None of the values below was calculated or measured; each is a machine-learned estimate of what the named method would yield. Some random noise has been added.

Checked the estimated HSE06 Eb (positive if bound) for neutral pair from neutral constituents for silver at an interstitial site adjacent to tin on a lattice site in α-germanium and got 0.28 eV.
Entry for a Ba_Zr-B_Zr pair in ZrHfO4 (Pc, an ordered alloy): estimated HSE06 binding energy (positive if they attract) (between neutral defects) = 0.22 eV.
For reference, the estimated r2SCAN relaxed film-substrate work of separation for Ru (0001) deposited over B impurities at 1.2e15 cm⁻² on Al₂SiO₅ (001) (remark: not checked against measurements) is 1.17 J m⁻².
Q: What is the estimated r2SCAN film-substrate work of separation (including relaxation, with the impurity remaining on the surface where it is more stable) for TiN (001) covered first with Mg at 6.7 atoms per nm² and then with Ta (110) (remark: not checked against measurements)? A: 1.1 J m⁻².
Q: What is the estimated HSE06 pair binding energy for neutral pair from neutral constituents (isolated defects minus complex) for zinc in an interstitial position next to hydrogen at a substitutional site in α-Ge? A: 3.42 eV.
Result for one Sb atom in place of a host Si atom located at the SiGe (110)/Ni (fcc) boundary (remark: an idealized interface), estimated r2SCAN level, segregation energy per dopant atom: -1.58 eV.
The estimated r2SCAN functional places the bulk-to-interface transfer energy (dopant energy at the best interface site minus that in the semiconductor) for the Mg-on-Ge substitution at an interface site in the TiN (rock salt)/Ge (110) stack (remark: an idealized interface) at about -2.1 eV.
